Output of a DFT surrogate for materials that may not exist (not simulated directly):

Compound, Theory, Remark, Electron barrier from the first layer into the second [eV]
In₀.₂₅Al₀.₅Ga₀.₂₅N–AlₓGa₁₋ₓN (x = 0.5625) heterointerface on a (0001) Al₀.₇₅Ga₀.₂₅N substrate, ML-HSE06 + SOC, this method failed a lab check, 0.93
In₀.₂₅Ga₀.₇₅As₀.₆₈₇₅Sb₀.₃₁₂₅–AlAs₁₋ₓSbₓ (x = 0.375) heterointerface on a (001) InP substrate, ML-HSE06 + SOC, this method failed a lab check, 0.57
GaAs₁₋ₓPₓ (x = 0.125)–AlP heterointerface on a (001) GaAs substrate, ML-HSE06 + SOC, this method failed a lab check, -0.41
Al0.125Ga0.875Sb/InAs0.25P0.75 on InAs(001), ML-HSE06 + SOC, this method failed a lab check, -0.65
Si–Al₀.₇₅Ga₀.₂₅As₀.₃₇₅P₀.₆₂₅ heterointerface on a (001) Si₀.₂₅Ge₀.₇₅ substrate, ML-HSE06 + SOC, this method failed a lab check, 0.48
InₓGa₁₋ₓSb (x = 0.25)–InₓGa₁₋ₓSb (x = 0.0625) heterointerface on a (001) In₀.₂₅Al₀.₇₅Sb substrate, ML-HSE06 + SOC, this method failed a lab check, 0.03
InₓGa₁₋ₓAs (x = 0.4375)–InₓAl₁₋ₓAs (x = 0.0625) heterointerface on a (001) GaAs substrate, ML-HSE06 + SOC, this method failed a lab check, 0.49
Si0.5625Ge0.4375/GaAs0.5Sb0.5 on Ge(001), ML-HSE06 + SOC, this method failed a lab check, 0.46
Ge–Si₁₋ₓGeₓ (x = 0.03125) heterointerface on a (110) Si₀.₇₅Ge₀.₂₅ substrate, ML-HSE06 + SOC, this method failed a lab check, -0.30
In₀.₆₈₇₅Al₀.₂₅Ga₀.₀₆₂₅Sb–In₀.₆₈₇₅Al₀.₃₁₂₅As₀.₈₁₂₅Sb₀.₁₈₇₅ heterointerface on a (001) InAs₀.₈Sb₀.₂ substrate, ML-HSE06 + SOC, this method failed a lab check, -0.63
GaAs–In₀.₆₈₇₅Al₀.₃₁₂₅As₀.₄₃₇₅P₀.₅₆₂₅ heterointerface on a (110) Ge substrate, ML-HSE06 + SOC, this method failed a lab check, 0.04
In₀.₃₇₅Ga₀.₆₂₅As₀.₀₆₂₅Sb₀.₉₃₇₅–InₓAl₁₋ₓSb (x = 0.125) heterointerface on a (001) InP substrate, ML-HSE06 + SOC, this method failed a lab check, 0.19